Estimated by a model fitted to DFT

ML-DFT-HSE06 run on indium gallium zinc oxide (P2/m), indium-site rhenium complexed with indium-site tin (Re_In–Sn_In), modeled as an ordered alloy finished: binding energy (positive if they attract) (Re_In(0) + Sn_In(+1) → Re_In–Sn_In(+1)) = -0.05 eV
surrogate DFT-HSE06 run on α-quartz silicon(IV) oxide, silicon-site magnesium complexed with a chromium interstitial defect (Mg_Si–Cr_i) finished: binding energy (positive if they attract) (Mg_Si(-2) + Cr_i(+1) → Mg_Si–Cr_i(-1)) = 3.06 eV
surrogate DFT-HSE06 run on rutile GeO2 (P42/mnm), As on O's site next to Ga on Ge's site finished: binding energy (positive if they attract) (As_O(0) + Ga_Ge(-1) → As_O–Ga_Ge(-1)) = 0.05 eV
estimated DFT-HSE06 run on cassiterite (tin(IV) oxide), oxygen-site carbon complexed with tin-site iron (C_O–Fe_Sn) finished: binding energy (positive if they attract) (C_O(+2) + Fe_Sn(0) → C_O–Fe_Sn(+2)) = 1.01 eV
estimated DFT-HSE06 run on ferroelectric orthorhombic hafnium(IV) oxide, hafnium-site lithium complexed with hafnium-site tantalum (Li_Hf–Ta_Hf) finished: binding energy (positive if they attract) (between neutral defects) = 4 eV
surrogate DFT-HSE06 run on zinc-blende CdTe (F-43m), interstitial F next to interstitial O finished: binding energy (positive if they attract) (F_i(+1) + O_i(0) → F_i–O_i(+1)) = 0.38 eV
ML-predicted DFT-HSE06 run on 3C-SiC (F-43m), Cl on C's site next to a vacancy of C finished: binding energy (positive if they attract) (Cl_C(+1) + v_C(+1) → Cl_C–v_C(+2)) = 1.54 eV
ML-estimated DFT-HSE06 run on zircon-type hafnium(IV) silicate, hafnium-site barium complexed with hafnium-site nickel (Ba_Hf–Ni_Hf) finished: binding energy (positive if they attract) (Ba_Hf(-2) + Ni_Hf(-2) → Ba_Hf–Ni_Hf(-4)) = -0.71 eV
ML-estimated DFT-HSE06 run on diamond cubic elemental silicon (Fd-3m), indium substitutional complexed with a chlorine interstitial defect (In_Si–Cl_i) finished: binding energy (positive if they attract) (In_Si(-1) + Cl_i(+1) → In_Si–Cl_i(0)) = 0.73 eV
surrogate DFT-HSE06 run on 2H-tungsten(IV) sulfide (P6_3/mmc), carbon interstitial defect complexed with a manganese interstitial defect (C_i–Mn_i) finished: binding energy (positive if they attract) (C_i(-1) + Mn_i(0) → C_i–Mn_i(-1)) = 2.29 eV
estimated DFT-HSE06 run on α-gallium mononitride, gallium-site copper complexed with a nitrogen self-interstitial (Cu_Ga–N_i) finished: binding energy (positive if they attract) (between neutral defects) = 3.19 eV
ML-estimated DFT-HSE06 run on bixbyite yttrium sesquioxide, yttrium-site zirconium complexed with a lithium interstitial defect (Zr_Y–Li_i) finished: binding energy (positive if they attract) (Zr_Y(-1) + Li_i(+1) → Zr_Y–Li_i(0)) = 0.65 eV
ML-estimated DFT-HSE06 run on α-aluminum(III) oxide (R-3c), oxygen-site carbon complexed with aluminum-site tin (C_O–Sn_Al) finished: binding energy (positive if they attract) (Fermi level at the valence band's top) = -3.04 eV
surrogate DFT-HSE06 run on hafnium zirconate (Pc), hafnium-site magnesium complexed with a hydrogen interstitial defect (Mg_Hf–H_i), modeled as an ordered alloy finished: binding energy (positive if they attract) (between neutral defects) = 4.82 eV
ML-predicted DFT-HSE06 run on beta-Si3N4 (P63/m), P on Si's site next to interstitial N finished: binding energy (positive if they attract) (between neutral defects) = 3.81 eV
estimated DFT-HSE06 run on tetragonal strontium titanium trioxide (I4/mcm), strontium-site boron complexed with a potassium interstitial defect (B_Sr–K_i) finished: binding energy (positive if they attract) (between neutral defects) = 0.78 eV
surrogate DFT-HSE06 run on bixbyite In2O3 (Ia-3), Fe on In's site next to Zr on In's site finished: binding energy (positive if they attract) (between neutral defects) = 0.66 eV
ML-predicted DFT-HSE06 run on hexagonal boron nitride, nitrogen-site sulfur complexed with boron-site scandium (S_N–Sc_B) finished: binding energy (positive if they attract) (S_N(0) + Sc_B(0) → S_N–Sc_B(0)) = 1.61 eV
estimated DFT-HSE06 run on CuAu-type InGaAs2, arsenic-on-gallium antisite complexed with gallium-site tin (As_Ga–Sn_Ga), modeled as an ordered alloy finished: binding energy (positive if they attract) (As_Ga(+2) + Sn_Ga(+1) → As_Ga–Sn_Ga(+3)) = -0.54 eV
estimated DFT-HSE06 run on zinc-blende GaP (F-43m), Se on P's site next to interstitial vanadium (V, which isn't a vacancy) finished: binding energy (positive if they attract) (Se_P(+1) + vanadium_i(0) + e⁻ → Se_P–vanadium_i(0)) = 0.4 eV
ML-predicted DFT-HSE06 run on zinc-blende SiGe (F-43m), silicon-site phosphorus complexed with germanium-site platinum (P_Si–Pt_Ge), modeled as an ordered alloy finished: binding energy (positive if they attract) (P_Si(+1) + Pt_Ge(-2) → P_Si–Pt_Ge(-1)) = 1.05 eV
ML-estimated DFT-HSE06 run on zinc-blende indium monophosphide, indium-site carbon complexed with indium-site scandium (C_In–Sc_In) finished: binding energy (positive if they attract) (C_In(+1) + Sc_In(0) → C_In–Sc_In(+1)) = 0.11 eV
estimated DFT-HSE06 run on 2H-aluminium nitride, aluminum-site tin complexed with a nickel interstitial defect (Sn_Al–Ni_i) finished: binding energy (positive if they attract) (Fermi level at mid-gap) = 0.28 eV
ML-DFT-HSE06 run on wurtzite zinc monoxide, zinc-site rhenium complexed with a copper interstitial defect (Re_Zn–Cu_i) finished: binding energy (positive if they attract) (Fermi level at the valence band's top) = -2.29 eV
ML-predicted DFT-HSE06 run on cubic BAs (F-43m), Ga on B's site next to Sc on B's site finished: binding energy (positive if they attract) (between neutral defects) = -0.04 eV
ML-predicted DFT-HSE06 run on baddeleyite (zirconium(IV) oxide), zirconium-site aluminum complexed with zirconium-site lutetium (Al_Zr–Lu_Zr) finished: binding energy (positive if they attract) (Al_Zr(+1) + Lu_Zr(-1) → Al_Zr–Lu_Zr(0)) = 1.39 eV
estimated DFT-HSE06 run on wurtzite beryllium monoxide, beryllium-site boron complexed with beryllium-site barium (B_Be–Ba_Be) finished: binding energy (positive if they attract) (B_Be(-4) + Ba_Be(0) → B_Be–Ba_Be(-4)) = 1.36 eV
surrogate DFT-HSE06 run on carbon (Fd-3m), silver substitutional complexed with a silver substitutional (Ag_C–Ag_C) finished: binding energy (positive if they attract) (Ag_C(-1) + Ag_C(-1) → Ag_C–Ag_C(-2)) = 5.55 eV
estimated DFT-HSE06 run on sinoite (disilicon dinitride oxide), silicon-site sodium complexed with a hydrogen interstitial defect (Na_Si–H_i) finished: binding energy (positive if they attract) (Fermi level at mid-gap) = 3.8 eV
ML-DFT-HSE06 run on 2H-MoS2 (P63/mmc), Ta on Mo's site next to interstitial F finished: binding energy (positive if they attract) (Ta_Mo(-1) + F_i(-1) → Ta_Mo–F_i(-2)) = -0.32 eV
surrogate DFT-HSE06 run on sphalerite (zinc monosulfide), zinc-site aluminum complexed with sulfur-site arsenic (Al_Zn–As_S) finished: binding energy (positive if they attract) (between neutral defects) = 3.26 eV
surrogate DFT-HSE06 run on zinc-blende GaAs (F-43m), Se on As's site next to Si on Ga's site finished: binding energy (positive if they attract) (Se_As(+1) + Si_Ga(+1) → Se_As–Si_Ga(+2)) = -0.57 eV